Estimated by a model fitted to DFT

TbZn (100) grown on NbGe₂ (101̄0) / ML-predicted r2SCAN+rVV10 / work of separation (WoS) 3.22 J m-2
Pd (001) in contact with TiB (210) / ML-predicted r2SCAN+rVV10 (remark: this method has passed no lab check, and failed one on pairs that react) / interfacial cleavage energy 4.49 J m-2
R-3m Ti5Al2C3(0001) on Pm-3m TaIr3(111) / ML-predicted r2SCAN+rVV10 / work of separation (WoS) 5.23 J m-2
RuAl₂ (111) grown on GdScO₃ (110) / ML-predicted r2SCAN+rVV10 / work of separation (WoS) 1.6 J m-2
Tl (0001) in contact with Zr-terminated SrZrO₃ (101) / ML-predicted r2SCAN+rVV10 (remark: this method failed a lab check: a work of adhesion's change between two substrates) / interfacial cleavage energy 0.62 J m-2
Cu (100) grown on VNi₃ (112) / ML-predicted r2SCAN+rVV10 / work of separation (WoS) 3.93 J m-2
P213 PtAl(110) on P4/mmm NbIr(100) / ML-predicted r2SCAN+rVV10 / work of separation (WoS) 4.85 J m-2
Mo₅Si₃ (110) grown on FeCo (110) / ML-predicted r2SCAN+rVV10 / work of separation (WoS) 4.45 J m-2
P63/mmc Co(0001) on I4/mmm Ba2ZnN2(001) / ML-predicted r2SCAN+rVV10 (remark: this method failed a lab check: work of separation) / work of separation (WoS) 1 J m-2
hexagonal Co (101̄0) grown on RbF (100) / ML-predicted r2SCAN+rVV10 (remark: this method failed a lab check: work of separation) / work of separation (WoS) 0.53 J m-2
TiAl (001) grown on GdScO₃ (001) / ML-predicted r2SCAN+rVV10 (remark: this method failed a lab check: work of separation) / work of separation (WoS) 2.7 J m-2
DyH₂ (111) grown on PbTe (100) / ML-predicted r2SCAN+rVV10 (remark: this method failed a lab check: work of separation) / work of separation (WoS) 0.94 J m-2
P-3m1 SrZn2P2(0001) on P-3m1 Ge2Sb2Te5(0001) / ML-predicted r2SCAN+rVV10 / work of separation (WoS) 0.5 J m-2
Li₃P (0001) grown on NdCuS₂ (001) / ML-predicted r2SCAN+rVV10 / work of separation (WoS) 0.59 J m-2
NaInSe₂ (101̄4) grown on Li₂S (110) / ML-predicted r2SCAN+rVV10 / work of separation (WoS) 0.68 J m-2
Ti₈C₅ (011̄5) grown on Ti (101̄1) / ML-predicted r2SCAN+rVV10 / work of separation (WoS) 4.37 J m-2